The following values are all machine-learning estimates of the named functional's results, rather than calculations or measurements. Some random noise has been added.

Surrogate HSE06 binding energy (drop in energy from two distant neutral defects to one neutral pair) for one Y atom in place of a host Si atom immediately neighbouring S on the Si sublattice in SiGe, ordered as zinc blende (the real alloy is random): 1.20 eV.
The surrogate HSE06 result for the binding energy (drop in energy from two distant neutral defects to one neutral pair) of the nearest-neighbour configuration of a single Ti interstitial and a vacant lattice site in silicon is 2.99 eV.
What does surrogate HSE06 give for the interstitial detachment energy (cost of moving the added interstitial far from the cluster, all species neutral) of interstitial N trapped by a vacant site bordered by one C in substitutional positions in Si? 4.6 eV.
If you need the incremental interstitial binding energy for an interstitial Cr atom trapped by a vacancy whose nearest neighbours include one Be in Si (remark: all defects neutral), surrogate HSE06 gives 2.6 eV.
Surrogate HSE06 predicts the binding energy (drop in energy from two distant neutral defects to one neutral pair) for Be on a host lattice site with Be occupying one Si site as its nearest neighbour in silicon to be 0.99 eV.
For the trap binding energy (last interstitial only, all species neutral, positive if trapped) of the defect in germanium made by adding interstitial Hf to a monovacancy with four Be substituted in its first shell, surrogate HSE06 yields 1.6 eV.
